Approximate values from a learned model (not first-principles results):

Crystal  Method  Remark  Modulus of elasticity [GPa]
amorphous Sc20C74N6 (3.108 g/cc)  ML-r²SCAN+rVV10  a learned potential made the glass  449